Surrogate-model predictions

## β-Ga2O3 [C2/m], Cu on Ga's site next to Sc on Ga's site
surrogate hybrid DFT (HSE06) results
remark: shallow levels aren't counted
double acceptor level (-/2-) above E_v: 2.82 eV

## Hf1 O2 [Pca21, #29], vacancy–lutetium defect pair (V(O)–Lu(Hf))
surrogate hybrid DFT (HSE06) results
remark: shallow levels aren't counted
double donor level (2+/+) above E_v: 0.35 eV

## wurtzite GaN [P63mc, #186], lithium–niobium defect pair (Li(i)–Nb(Ga))
ML-predicted hybrid DFT (HSE06) results
remark: shallow levels aren't counted
double donor level (2+/+) above E_v: 2.13 eV

## alpha-Al2O3, lithium–beryllium defect pair (Li(Al)–Be(Al))
ML-predicted hybrid DFT (HSE06) results
remark: shallow levels aren't counted
double acceptor level (-/2-) above E_v: 1.83 eV

## 4H-SiC, nitrogen–chlorine defect pair (N(i)–Cl(C))
ML-predicted hybrid DFT (HSE06) results
remark: shallow levels aren't counted
donor level (+/0) above E_v: 2.46 eV

## Hf1 O4 Zr1 [Pc, #7], magnesium–beryllium defect pair (Mg(Zr)–Be(Zr)), long-range-ordered alloy
estimated hybrid DFT (HSE06) results
remark: shallow levels aren't counted
transition level (2-/4-) above E_v: 1.99 eV

## h-BN [P63/mmc, #194], scandium–chlorine defect pair (Sc(B)–Cl(N))
surrogate hybrid DFT (HSE06) results
remark: shallow levels aren't counted
double donor level (2+/+) above E_v: 2.48 eV